an ML model of a dielectric-dependent hybrid with spin–orbit coupling predicts that the Ba0.5Sr0.5TiO3/KNbO3 interface grown on KTaO3(001) (remark: this method failed a lab check) has an electron barrier from the first layer into the second of -0.53 eV.